Within ML-r²SCAN+rVV10, Al6Cd3Ga6Te17Se (I-42m) (at 300 K) is found to have a frequency below which heat is carried (50%) of 26 cm-1.
Within ML-r²SCAN, SrCa2N2 (Pbcn) (at 300 K) is found to have a frequency below which heat is carried (50%) of 65 cm-1.
Within ML-r²SCAN, RuCeNa₄F₁₂ (R3m) (T = 300 K) is found to have a frequency below which heat is carried (50%) of 45 cm-1.
Within ML-r²SCAN, AcOI (P4/nmm) (T = 300 K) is found to have a frequency below which heat is carried (50%) of 54 cm-1.
Within ML-r²SCAN+rVV10, LuBO2F2 (P-1) (at 300 K) is found to have a frequency below which heat is carried (50%) of 58 cm-1.
Within ML-r²SCAN, RaSrO2 (Pnma) (at 300 K) is found to have a frequency below which heat is carried (50%) of 44 cm-1.
Within ML-r²SCAN+U, Zn2PSc3O8 (R-3) (at 300 K) is found to have a frequency below which heat is carried (50%) of 59 cm-1.
Within ML-r²SCAN, Ra3Te4O11 (P-1) (at 300 K) is found to have a frequency below which heat is carried (50%) of 25 cm-1.
Sm₂Si₃C₃N₄O₆ (P4/nmm) (T = 300 K) was studied in ML-r²SCAN, where its frequency below which heat is carried (50%) equals 52 cm-1.
Within ML-r²SCAN+rVV10, ThNI (R-3m) (at 300 K) is found to have a frequency below which heat is carried (50%) of 54 cm-1.
BaTi₄As₆O₂₄ (C2/c) (T = 300 K) was studied in ML-r²SCAN, where its frequency below which heat is carried (50%) equals 68 cm-1.
LaKS₂ (R-3m) (T = 300 K) was studied in ML-r²SCAN, where its frequency below which heat is carried (50%) equals 61 cm-1.